Values estimated by a neural network.

ML-r2SCAN+rVV10 run on SrSAgBi (#2) finished: heat of formation = -1.01 eV per atom
ML-r2SCAN+rVV10 with HSE06 band edges run on ML BiOCl/RuAl(110) (remark: this method failed a lab check) finished: electron Schottky barrier = -0.26 eV